Surrogate-model predictions

Within ML-predicted DFT-HSE06, F replacing S complexed with W replacing Zn in zincblende ZnS [F-43m] (remark: shallow levels aren't counted) is found to have a (0/-) thermodynamic transition level above the valence band edge of 2.5 eV.
Within ML-estimated DFT-HSE06, Fe replacing Hf complexed with Li replacing Hf in ordered Hf0.5Zr0.5O2 [Pc] (ordered alloy) (remark: shallow levels aren't counted) is found to have a (+/0) thermodynamic transition level above the valence band edge of 0.75 eV.
Within estimated DFT-r2SCAN, vacancy-assisted diffusion of substitutional N on Te sites in CdTe [F-43m] (zinc-blende, singly negative) is found to have a migration barrier of 1.82 eV.
Within ML-predicted DFT-HSE06, Ba replacing W complexed with F replacing S in 2H-WS2 [P6_3/mmc] is found to have a binding energy E_b (isolated defects minus complex) for neutral pair from neutral constituents of 2.5 eV.